Estimates for ideal, clean interfaces

ML-r2SCAN+rVV10 run on CuInSe2(101) (I-42d)/ZnAs(100) (Pbca) stack finished: W_sep = 0.68 J m-2
ML-r2SCAN+rVV10 run on Pm-3m ScRh3(110) on P21/c Sr2B2O5(001) (remark: this method failed a lab check: work of separation) finished: W_sep = 1.64 J m-2
ML-r2SCAN+rVV10 run on HfO2(110) (Fm-3m)/InGaP2(100) (P-4m2) [zincblende (110)] stack finished: W_sep = 0.94 J m-2
ML-r2SCAN+rVV10 run on TmAu(100) (Pm-3m)/CrB(111) (Cmcm) stack finished: W_sep = 3.35 J m-2
ML-r2SCAN+rVV10 run on Fm-3m PbSe(111) on I4/mmm OsAl2(101) finished: W_sep = 1.81 J m-2
ML-r2SCAN+rVV10 run on Pd3S(110) (Cmcm)/Ti2GaN(10-10) (P63/mmc) stack finished: W_sep = 2.39 J m-2
ML-r2SCAN+rVV10 run on Zn(0001)/Ca-terminated CaZrO3(010) (orthorhombic perovskite type) (remark: this method failed a lab check: a work of adhesion's change between two substrates) finished: W_sep = 0.85 J m-2
ML-r2SCAN+rVV10 run on YGe3(010) (Cmcm)/ScPd3(100) (Pm-3m) stack finished: W_sep = 3.95 J m-2
ML-r2SCAN+rVV10 run on Zr2Si(001) (I4/mcm)/V3S(110) (I-42m) stack finished: W_sep = 3.45 J m-2
ML-r2SCAN+rVV10 run on Ag2BaS2(0001) (P-3m1)/AgScSe2(10-10) (P-3m1) stack finished: W_sep = 0.56 J m-2
ML-r2SCAN+rVV10 run on TiAl3(001) (I4/mmm)/Ta2B(001) (I4/mcm) stack finished: W_sep = 4.68 J m-2
ML-r2SCAN+rVV10 run on LaS(100) (Fm-3m)/SrMg2Bi2(0001) (P-3m1) stack (remark: this method failed a lab check: work of separation) finished: W_sep = 0.96 J m-2
ML-r2SCAN+rVV10 run on Pm-3m LaZn(110) on Fm-3m Mg2Si(110) (remark: this method failed a lab check: work of separation) finished: W_sep = 1.71 J m-2
ML-r2SCAN+rVV10 run on Sr(111) on Mo2C(111) (ζ-Fe2N structure) (remark: this method has passed no lab check, and failed one on pairs that react) finished: W_sep = 2.16 J m-2
ML-r2SCAN+rVV10 run on Nb(111) (Im-3m)/PaN(111) (Fm-3m) stack finished: W_sep = 3.69 J m-2
ML-r2SCAN+rVV10 run on Fm-3m PbTe(110) on Pnma La2TiO5(001) finished: W_sep = 0.65 J m-2
ML-r2SCAN+rVV10 run on RuSb2(110) (Pnnm)/CrSi2(10-10) (P6222) stack finished: W_sep = 2.54 J m-2
ML-r2SCAN+rVV10 run on ZrC(100) (Fm-3m)/C(100) (Fd-3m) stack (remark: this method failed a lab check: work of separation) finished: W_sep = 4.55 J m-2
ML-r2SCAN+rVV10 run on Cu(001)/KCl(001) (rock salt type) (remark: this method failed a lab check: a work of adhesion's change between two substrates) finished: W_sep = 0.4 J m-2
ML-r2SCAN+rVV10 run on CaBr2(010) (Pnnm)/SiC(100) (F-43m) stack finished: W_sep = 1.7 J m-2
ML-r2SCAN+rVV10 run on ZrO2(100) (Pca21)/ThSiO4(110) (I41/amd) stack finished: W_sep = 1.76 J m-2
ML-r2SCAN+rVV10 run on SrNbO3(100) (Pnma)/ScAl3(110) (Pm-3m) stack finished: W_sep = 2.08 J m-2
ML-r2SCAN+rVV10 run on Ta2O5(100) (C2/c)/Cs2O(0001) (R-3m) stack finished: W_sep = 0.53 J m-2
ML-r2SCAN+rVV10 run on Mg(10-11) (P63/mmc)/LuVO4(110) (I41/amd) stack (remark: this method failed a lab check: work of separation) finished: W_sep = 1.03 J m-2
ML-r2SCAN+rVV10 run on NiAl(110) on BaF2(111) (fluorite structure) (remark: this method failed a lab check: a work of adhesion's change between two substrates) finished: W_sep = 0.75 J m-2
ML-r2SCAN+rVV10 run on FePd(001) (P4/mmm)/Mg(0001) (P63/mmc) stack finished: W_sep = 2.98 J m-2
ML-r2SCAN+rVV10 run on Ca(111)/ZrO2(100) (polar orthorhombic hafnia structure) (remark: this method failed a lab check: a work of adhesion's change between two substrates) finished: W_sep = 1.68 J m-2
ML-r2SCAN+rVV10 run on CoSi(110) (P213)/Ni(100) (Fm-3m) stack finished: W_sep = 4.17 J m-2
ML-r2SCAN+rVV10 run on P4/mmm MnIr(112) on P4/nmm LiOH(001) (remark: this method failed a lab check: work of separation) finished: W_sep = 0.75 J m-2
ML-r2SCAN+rVV10 run on Ti(10-10) (P63/mmc)/V3Si(100) (Pm-3n) stack finished: W_sep = 4.89 J m-2
ML-r2SCAN+rVV10 run on Cmcm ScGe(010) on Fm-3m Xe(111) (remark: this method failed a lab check: work of separation) finished: W_sep = 0.18 J m-2
ML-r2SCAN+rVV10 run on Al(001) on NbC(001) (rock salt structure) (remark: this method has passed no lab check, and failed one on pairs that react) finished: W_sep = 1.7 J m-2